Estimates, from a fitted model

# ML-estimated formation enthalpy [eV/atom]
K2LiDyCl6: -2.42
Mn0.19Sb0.81S2: -0.31
SiWO4: -2.48
intermetallic Hf2Zr: -0.06
intermetallic TiCu2: -0.11
Mo3C2 (molybdenum carbide): -0.15
Ce2Al: -0.31
intermetallic FeCo4Ni3: -0.08
Cu3Tm3P3As2: -0.95
intermetallic PrAgSn: -0.64
intermetallic Mn3Ga2: -0.19
Sr2TiS3F2: -2.76
KRb2LuCl6: -2.45
Ga(HO)3: -1.48
Si2Au: -0.03
Lu3BO6: -3.63